These calculated values have been blurred a little, so none is exact.

The value we adopt for the approximate r²SCAN migration barrier (within the (1 1 1) plane) of As migration by the interstitial mechanism in CaF2 (Fm-3m, fluorite-type, charge -1) is 0.42 eV.
Modelling migration of the Zr interstitial in ordered zinc-blende Si0.5Ge0.5 (F-43m, #216, 1+ charge state, unpaired electrons: 3) (remark: If the spin changes on the way, to 1 unpaired electrons, the barrier in r2SCAN could be as low as 1.99 eV; If the spin changes on the way, to 1 unpaired electrons, the barrier in HSE06 could be as low as 2.05 eV) with approximate r²SCAN, one finds that the migration barrier (in all three dimensions) is about 2.34 eV.
Evaluating the migration barrier (in all three dimensions) for Ru-vacancy-assisted migration of Ru-site Zr in hcp Ru (P63/mmc, #194) with approximate r²SCAN gives 2.3 eV.
Here the migration barrier (in all three dimensions) for migration of the Ar interstitial in zinc-blende SZn (F-43m, #216, neutral charge state) (remark: The lowest form's or the saddle's largest moves, in the smaller cell and then in HSE06, add up to over 0.8 Å, so HSE06's value is less sure) is given by approximate r²SCAN as about 0.17 eV.
We consider migration of the As interstitial in zinc-blende CdTe (F-43m, #216, 1+ charge state), for which the approximate HSE06 migration barrier (in all three dimensions) is about 0.34 eV.
Density functional theory with approximate HSE06 puts the migration barrier (in all three dimensions) for migration of the C interstitial in α-quartz GeO2 (P3121, #152, 4+ charge state) (remark: r2SCAN's barrier changed by +0.40 eV from the smaller supercell to the larger, so it may not be converged in the cell's size; In r2SCAN a form with the displaced host atom further from the guest, or the host further rearranged, lies up to 0.3 eV below the lowest compact form) at about 1.3 eV.
The approximate r²SCAN functional places the migration barrier (in all three dimensions) for Ru-vacancy-assisted migration of Ru-site Co in hcp Ru (P63/mmc, #194) at 2.2 eV.
The approximate r²SCAN prediction for the migration barrier (within the (0 0 1) plane) of migration of the Cl interstitial in ordered zinc-blende In0.5Ga0.5As (P-4m2, #115, 1+ charge state) is about 1.83 eV.
Entry for Ru-vacancy-assisted migration of Ru-site Si in hcp Ru (P63/mmc, #194): approximate r²SCAN migration barrier (in all three dimensions) = about 2.3 eV.
Q: What is the approximate HSE06 migration barrier (in all three dimensions) for migration of the Ru interstitial in 3C-CSi (F-43m, #216, 2+ charge state)? A: 3.2 eV.
Based on approximate HSE06, the migration barrier (within the (1 0 0) plane) for migration of the Ru interstitial in monoclinic O2Zr (P21/c, #14, 1+ charge state, unpaired electrons: 1) is estimated at about 3.0 eV.
The table lists the approximate r²SCAN migration barrier (in all three dimensions) for Ag migration by the interstitial mechanism in BN (F-43m, zinc-blende, charge 0, unpaired electrons: 1) as about 2.9 eV.
[approximate HSE06] The migration barrier (within the (0 0 1) plane) for migration of the F interstitial in wurtzite OZn (P63mc, #186, 1- charge state) is about 0.82 eV.
If approximate r²SCAN is used for migration of the Ar interstitial in zircon-type HfO4Si (I41/amd, #141, neutral charge state), the resulting migration barrier (along [0 0 1]) is 0.19 eV.
What does approximate HSE06 give for the migration barrier (in all three dimensions) of migration of the C interstitial in zinc-blende TeZn (F-43m, #216, 2- charge state)? 1.32 eV.
